Surrogate-model predictions

compound; symmetry; system; method; result
2H-WSe2; P63/mmc; Lu on W's site next to Ti on W's site; estimated HSE06; binding energy (positive if they attract) (Fermi level at mid-gap) 0.06 eV
zinc-blende ZnS; F-43m, cubic; Ba-Cl pair (Ba_Zn–Cl_S); ML-estimated HSE06; binding energy (positive if they attract) (Ba_Zn(0) + Cl_S(+1) → Ba_Zn–Cl_S(+1)) 0.28 eV
anatase titanium(IV) oxide; I4_1/amd, tetragonal; Si-C pair (Si_O–C_i); estimated HSE06; binding energy (positive if they attract) (Si_O(+4) + C_i(+2) → Si_O–C_i(+6)) 0.22 eV
α-quartz silicon(IV) oxide; -; Al-Ca pair (Al_Si–Ca_Si); ML-estimated HSE06; binding energy (positive if they attract) (Al_Si(-1) + Ca_Si(0) → Al_Si–Ca_Si(-1)) 0.98 eV